{"formula": "magnesium chromite", "sg": "No. 135", "case": "at T = 300 K", "xc": "ML-r2SCAN", "lattice contribution to thermal conductivity in the isotopically pure limit [W m-1 K-1]": 42}
{"formula": "CdH4As2O4", "sg": "No. 15", "case": "(1 0 0) face", "xc": "ML-r²SCAN+rVV10", "IP [eV]": 6.28}
{"formula": "Th", "sg": "Im-3m", "case": "dilute Cu solute", "xc": "ML-r2SCAN", "heat of solution with respect to the pure elemental solute [eV]": 0.49}
{"formula": "RbTlAg10Se6", "sg": "C2/m", "xc": "ML-HSEsol", "high-frequency dielectric constant": 9.1}
{"formula": "PtGeCu", "sg": "No. 129", "xc": "ML-r2SCAN", "bare plasma frequency ωpl [eV]": 6.20}
{"formula": "Zr3TlN2", "sg": "No. 123", "xc": "ML-HSE06", "predicted bandgap [eV]": 0.00}
{"formula": "dicesium oxide", "sg": "No. 166", "case": "O_Cs center", "xc": "ML-HSE06", "remark": "further charges may be stable", "acceptor ionization energy (0/−) [eV]": 1.13}
{"formula": "ScAlGa2O6", "sg": "No. 148", "xc": "ML-r²SCAN+U", "remark": "without LO-TO splitting", "highest-frequency Γ mode without LO–TO splitting [cm-1]": 723}
{"formula": "CdBaZn2S4", "sg": "No. 1", "case": "(0 1 2) face", "xc": "ML-r2SCAN", "surface formation energy [J/m^2]": 0.48}
{"formula": "ThMo2O9Se", "sg": "No. 57", "xc": "ML-r2SCAN", "hole effective mass [m_0]": 5.8}
{"formula": "Mg3As2O6", "sg": "Pbam", "case": "at 300 K", "xc": "ML-r2SCAN", "lattice contribution to thermal conductivity in the isotopically pure limit [W m-1 K-1]": 7.4}
{"formula": "V4Ca6BaO17", "sg": "No. 166", "xc": "ML-r2SCAN", "high-frequency dielectric constant": 3.61}